Ni3B(010)/SnO2(100) was studied in ML-r2SCAN+rVV10 (remark: this method failed a lab check), where its interfacial work of separation equals 2.4 J/m2.
Within ML-r2SCAN+rVV10, Nb3Si2(100)/SnF3(100) (remark: this method failed a lab check) is found to have an interfacial work of separation of 2.0 J/m2.
Ag2F(01-11)/PtSb(10-10) was studied in ML-r2SCAN+rVV10 (remark: this method failed a lab check), where its interfacial work of separation equals 1.0 J/m2.
Within ML-r2SCAN+rVV10, Fm-3m Ag(111) on Cmc21 Si2N2O(100) (remark: this method failed a lab check) is found to have an interfacial work of separation of 1.8 J/m2.
Within ML-r2SCAN+rVV10, GdScO3(100)/ZnGeP2(110) (remark: this method failed a lab check) is found to have an interfacial work of separation of 1.4 J/m2.
Zr2InN(0001)/Zr5Al3C(10-10) was studied in ML-r2SCAN+rVV10 (remark: this method failed a lab check), where its interfacial work of separation equals 3.7 J/m2.
P-1 HfZrO4(001) [baddeleyite (001)] on F-43m GaAs(110) was studied in ML-r2SCAN+rVV10 (remark: this method failed a lab check), where its interfacial work of separation equals 0.9 J/m2.
Ge(110)/GdScO3(100) was studied in ML-r2SCAN+rVV10 (remark: this method failed a lab check), where its interfacial work of separation equals 1.4 J/m2.
PbO(100)/Cu2ZnGeSe4(001) was studied in ML-r2SCAN+rVV10 (remark: this method failed a lab check), where its interfacial work of separation equals 0.4 J/m2.
P63/mmc MoTe2(0001) on I4/mmm Ba2ZnN2(110), fit 4 was studied in ML-r2SCAN+rVV10 (remark: this method failed a lab check), where its interfacial work of separation equals 0.5 J/m2.
P-3m1 SiTe2(0001) on Fm-3m Zn(111), fit 2 was studied in ML-r2SCAN+rVV10 (remark: this method failed a lab check), where its interfacial work of separation equals 0.7 J/m2.
Within ML-r2SCAN+rVV10, trigonal Si3N4(10-10)/LaMg(111) (remark: this method failed a lab check) is found to have an interfacial work of separation of 3.5 J/m2.